ML estimates for materials that may not exist (not first-principles results):

InGaAs2(001)/CoGa interface
functional: ML-r²SCAN
areal energy density of the interface: 0.90 J/m²

YCu5 on Ge(110)
functional: ML-r²SCAN
areal energy density of the interface: 0.26 J/m²